Output of a DFT surrogate:

* KCr6Se8 (Pmm2): ML-r2SCAN estimated electronic band gap 0.00 eV
* Tl₄GaCuOs₂O₁₄ (P1̄, no. 2): ML-r2SCAN estimated electronic band gap 0.00 eV
* tantalum rhodium boride Ta₂RhB₂ (P4/mbm, no. 127): ML-r2SCAN estimated electronic band gap 0.00 eV
* calcium niobium nitride Ca₂NbN₃ (C2/c, no. 15): ML-r2SCAN estimated electronic band gap 1.93 eV